Machine-learning estimates, not calculations

{"formula": "cubic VN (100) on top of tetragonal PbTiO3 (100)", "xc": "ML-r2SCAN+rVV10", "remark": "this method failed a lab check: work of separation", "ideal work of separation (W_sep) [J m⁻²]": 2.5}
{"formula": "rhombohedral GeSb2Te4 (0001) on top of orthorhombic Ag3PS4 (010)", "xc": "ML-r2SCAN+rVV10", "ideal work of separation (W_sep) [J m⁻²]": 0.3}